Machine-learning estimates, not calculations

Calculations on I4/mmm Gd2BiO2(103) on P6/mmm ThIr5(10-10) with surrogate r2SCAN+rVV10 yield a work of separation W<sub>sep</sub> of 2.34 J/m2.
Calculations on cubic PtSn<sub>2</sub> (111) with a cubic HfC (100) overlayer with surrogate r2SCAN+rVV10 yield a work of separation W<sub>sep</sub> of 1.08 J/m2.
Calculations on tetragonal NbGa<sub>3</sub> (001) with a rhombohedral NiS (11-20) overlayer with surrogate r2SCAN+rVV10 yield a work of separation W<sub>sep</sub> of 2.31 J/m2.
With surrogate r2SCAN+rVV10, we obtain for cubic Dy<sub>2</sub>O<sub>3</sub> (110) with a monoclinic InNbO<sub>4</sub> (110) overlayer a work of separation W<sub>sep</sub> of 2.81 J/m2.
Calculations on hexagonal Ti<sub>5</sub>Si<sub>3</sub> (10-10) with an orthorhombic Pd<sub>3</sub>S (001) overlayer with surrogate r2SCAN+rVV10 yield a work of separation W<sub>sep</sub> of 4.56 J/m2.
Calculations on Cmmm Nb5B6(010) on C2 Ni5Ge3(100) with surrogate r2SCAN+rVV10 yield a work of separation W<sub>sep</sub> of 4.93 J/m2.
Calculations on cubic ThTe (111) with a cubic Al (100) overlayer with surrogate r2SCAN+rVV10 yield a work of separation W<sub>sep</sub> of 2 J/m2.
Calculations on trigonal Ti<sub>3</sub>O (0001) with a cubic LuS (100) overlayer with surrogate r2SCAN+rVV10 yield a work of separation W<sub>sep</sub> of 2.33 J/m2.
With surrogate r2SCAN+rVV10, we obtain for tetragonal Zr<sub>2</sub>Ni (110) with a cubic CoSi<sub>2</sub> (110) overlayer a work of separation W<sub>sep</sub> of 4.12 J/m2.
Calculations on P4/mmm TiAl(101) on R-3 CaPtF6(01-12) with surrogate r2SCAN+rVV10 (remark: this method failed a lab check: work of separation) yield a work of separation W<sub>sep</sub> of 3.91 J/m2.
With surrogate r2SCAN+rVV10, we obtain for rhombohedral CaSnF<sub>6</sub> (01-12) with a cubic YB<sub>12</sub> (111) overlayer (remark: this method failed a lab check: work of separation) a work of separation W<sub>sep</sub> of 0.66 J/m2.
Calculations on cubic NiAl (110) with a TaN (10-11) [P-6m2] overlayer with surrogate r2SCAN+rVV10 yield a work of separation W<sub>sep</sub> of 3.71 J/m2.
With surrogate r2SCAN+rVV10, we obtain for cubic MgAl<sub>2</sub>O<sub>4</sub> (110) with an orthorhombic CaAg (001) overlayer (remark: this method failed a lab check: work of separation) a work of separation W<sub>sep</sub> of 1.25 J/m2.
With surrogate r2SCAN+rVV10, we obtain for cubic C (110) with a tetragonal CaWO<sub>4</sub> (001) overlayer a work of separation W<sub>sep</sub> of 1.26 J/m2.
With surrogate r2SCAN+rVV10, we obtain for I4/mmm Y2BiO2(101) on Pm-3m TiRu(100) a work of separation W<sub>sep</sub> of 2.3 J/m2.
With surrogate r2SCAN+rVV10, we obtain for P-421m BaS3(101) on P63mc PbI2(0001) [4H polytype] a work of separation W<sub>sep</sub> of 0.24 J/m2.
Calculations on cubic Cu<sub>15</sub>Si<sub>4</sub> (100) with a cubic YSb (100) overlayer with surrogate r2SCAN+rVV10 yield a work of separation W<sub>sep</sub> of 1.62 J/m2.
With surrogate r2SCAN+rVV10, we obtain for I4/mmm BaO2(110) on F-43m InP(110) a work of separation W<sub>sep</sub> of 0.54 J/m2.
Calculations on trigonal Ti<sub>3</sub>O (10-10) with a hexagonal Ti<sub>2</sub>InN (0001) overlayer with surrogate r2SCAN+rVV10 yield a work of separation W<sub>sep</sub> of 3.66 J/m2.
Calculations on orthorhombic SrCaSi (001) with a cubic LuPd (110) overlayer with surrogate r2SCAN+rVV10 (remark: this method failed a lab check: work of separation) yield a work of separation W<sub>sep</sub> of 1.4 J/m2.
Calculations on C2/m TaSb2(001) on Pm-3m HoTl(111) with surrogate r2SCAN+rVV10 yield a work of separation W<sub>sep</sub> of 2.48 J/m2.
With surrogate r2SCAN+rVV10, we obtain for cubic ScPtSb (100) with a trigonal SrMg<sub>2</sub>Sb<sub>2</sub> (10-11) overlayer a work of separation W<sub>sep</sub> of 1.15 J/m2.
Calculations on monoclinic TiS<sub>3</sub> (101) with a TaN (10-11) [P-62m] overlayer with surrogate r2SCAN+rVV10 (remark: this method failed a lab check: work of separation) yield a work of separation W<sub>sep</sub> of 1.14 J/m2.
With surrogate r2SCAN+rVV10, we obtain for Fm-3m Cu(110) on P6/mmm AlB2(0001) a work of separation W<sub>sep</sub> of 3.33 J/m2.
With surrogate r2SCAN+rVV10, we obtain for tetragonal ZrO<sub>2</sub> (100) with a cubic ZnAl<sub>2</sub>S<sub>4</sub> (110) overlayer a work of separation W<sub>sep</sub> of 0.84 J/m2.
With surrogate r2SCAN+rVV10, we obtain for tetragonal Cu<sub>2</sub>CdGeTe<sub>4</sub> (001) with a cubic PbTiO<sub>3</sub> (100) overlayer a work of separation W<sub>sep</sub> of 0.66 J/m2.
Calculations on R-3m Ge4As2Te7(0001) on F-43m CdS(111)B with surrogate r2SCAN+rVV10 yield a work of separation W<sub>sep</sub> of 0.39 J/m2.
With surrogate r2SCAN+rVV10, we obtain for cubic LiGa (110) with a cubic TiN (100) overlayer a work of separation W<sub>sep</sub> of 1.16 J/m2.
With surrogate r2SCAN+rVV10, we obtain for rhombohedral Ca<sub>2</sub>Pt<sub>3</sub>O<sub>8</sub> (0001) with a cubic Ni (111) overlayer (remark: this method failed a lab check: work of separation) a work of separation W<sub>sep</sub> of 0.71 J/m2.
With surrogate r2SCAN+rVV10, we obtain for Immm Ti3B4(001) on P63/mmc K3Sb(0001) (remark: this method failed a lab check: work of separation) a work of separation W<sub>sep</sub> of 0.74 J/m2.
With surrogate r2SCAN+rVV10, we obtain for rhombohedral Ba<sub>2</sub>NF (0001) with a hexagonal Zr<sub>2</sub>InN (0001) overlayer (remark: this method failed a lab check: work of separation) a work of separation W<sub>sep</sub> of 1.34 J/m2.
With surrogate r2SCAN+rVV10, we obtain for tetragonal Hf<sub>2</sub>Si (001) with a cubic V (100) overlayer a work of separation W<sub>sep</sub> of 4.19 J/m2.